# A fitted model's guesses (not first-principles results)

When the (10-10) face of SnSb4Te7 in P63, #173 is calculated with ML-r²SCAN+rVV10, the IP is 4.74 eV.
We ran ML-r²SCAN+rVV10 on the (012) surface of Sr2InSb2F in P212121 and found that its IP is 4.06 eV.
We ran ML-r2SCAN on the (41-50) surface of MgSnO3 in R-3 and found that its IP is 6.56 eV.
We ran ML-r2SCAN on the (111) surface of Ba2NiAl2Si3S12 in I4/mcm and found that its IP is 5.30 eV.
We ran ML-r²SCAN+U on the (310) face of MgNiSi2O6 in C2/c, #15 and found that its IP is 7.06 eV.
When the (010) face of Fe2O(PO3)4 in Fdd2, #43 is calculated with ML-r²SCAN+U+rVV10, the IP is 8.15 eV.
We ran ML-r2SCAN on the (041) face of SrSbTe2F in Cmcm, #63 and found that its IP is 4.88 eV.
We ran ML-r²SCAN+rVV10 on the (100) surface of Y3Zr3Cu7S14 in Imma and found that its IP is 5.13 eV.
When the (0001) face of ScSbO3 in R-3, #148 is calculated with ML-r2SCAN, the IP is 5.56 eV.
When the (010) face of zirconium titanium oxide (Zr2TiO6) in P21/c, #14 is calculated with ML-r2SCAN, the IP is 7.49 eV.
When the (10-17) face of Ge2TeS in R-3m, #166 is calculated with ML-r²SCAN+rVV10, the IP is 4.47 eV.
When the (100) face of SrCuSi4O10 in P4/ncc, #130 is calculated with ML-r²SCAN+rVV10, the IP is 6.49 eV.
We ran ML-r2SCAN on the (101) surface of Li2PtSe2 in Immm and found that its IP is 4.57 eV.
We ran ML-r2SCAN on the (101) surface of Ag2BrCl in P4/mmm and found that its IP is 6.05 eV.
We ran ML-r²SCAN+rVV10 on the (201) surface of Li2CaAt4 in Cmmm and found that its IP is 6.00 eV.
We ran ML-r²SCAN+rVV10 on the (110) face of Na2Sn3ON2 in Cm, #8 and found that its IP is 4.03 eV.
We ran ML-r²SCAN+U on the (100) face of tantalum tungsten oxide (Ta5W2O12) in C2/m, #12 and found that its IP is 4.49 eV.
When the (010) face of rubidium potassium aluminum arsenide (RbK2AlAs2) in Ibam, #72 is calculated with ML-r²SCAN+rVV10, the IP is 1.80 eV.
When the (01-1) face of aluminum vanadium oxide (AlVO4) in P-1, #2 is calculated with ML-r²SCAN+U+rVV10, the IP is 7.44 eV.
When the (110) surface of SnMoO4 in P42/nnm is calculated with ML-r2SCAN, the IP is 5.62 eV.
We ran ML-r²SCAN+rVV10 on the (100) surface of GePb2S2O2 in Pc and found that its IP is 5.43 eV.
We ran ML-r²SCAN+rVV10 on the (130) face of rubidium bismuth copper selenide (RbBi2CuSe4) in Cmc21, #36 and found that its IP is 4.37 eV.
When the (100) face of actinium beryllium oxide (Ac4Be3O9) in I213, #199 is calculated with ML-r2SCAN, the IP is 4.34 eV.
We ran ML-r²SCAN+rVV10 on the (010) face of SbOBr2 in Fddd, #70 and found that its IP is 6.43 eV.